Within ML-HSE06 + spin-orbit coupling, the InAs₀.₅₆₂₅P₀.₄₃₇₅/Al₀.₃₇₅Ga₀.₆₂₅As₀.₅₆₂₅Sb₀.₄₃₇₅ heterojunction, strained to InP (001) (remark: this method failed a lab check) is found to have a valence band lineup (InAs₀.₅₆₂₅P₀.₄₃₇₅ measured from Al₀.₃₇₅Ga₀.₆₂₅As₀.₅₆₂₅Sb₀.₄₃₇₅) of -0.28 eV. Within ML-HSE06 + spin-orbit coupling, the In₀.₀₆₂₅Al₀.₈₇₅Ga₀.₀₆₂₅N/Cd₀.₁₈₇₅Zn₀.₈₁₂₅O heterojunction, strained to AlN (0001) (remark: this method failed a lab check) is found to have a valence band lineup (In₀.₀₆₂₅Al₀.₈₇₅Ga₀.₀₆₂₅N measured from Cd₀.₁₈₇₅Zn₀.₈₁₂₅O) of -0.84 eV. Within ML-HSE06 + spin-orbit coupling, the MgS₀.₆₂₅Se₀.₂₅Te₀.₁₂₅/CdS heterojunction, strained to Al₀.₅₆₂₅Ga₀.₄₃₇₅As (110) (remark: this method failed a lab check) is found to have a valence band lineup (MgS₀.₆₂₅Se₀.₂₅Te₀.₁₂₅ measured from CdS) of 0.06 eV. Within ML-HSE06 + spin-orbit coupling, the In₀.₁₈₇₅Al₀.₈₁₂₅P/Al₀.₈₁₂₅In₀.₁₈₇₅As₀.₁₂₅P₀.₈₇₅ heterojunction, strained to GaAs (001) (remark: this method failed a lab check) is found to have a valence band lineup (In₀.₁₈₇₅Al₀.₈₁₂₅P measured from Al₀.₈₁₂₅In₀.₁₈₇₅As₀.₁₂₅P₀.₈₇₅) of -0.06 eV.